- amorphous B33H67 at 2.050 g/cm³: ML-r²SCAN+rVV10 (remark: a learned potential made the glass) Young's modulus 183 GPa
- film of cubic TiC(100) on defect chalcopyrite ZnAl$_{2}$Te$_{4}$(100): ML-r²SCAN+rVV10 with HSE06 band edges (remark: this method failed a lab check) n-type Schottky barrier height 0.8 eV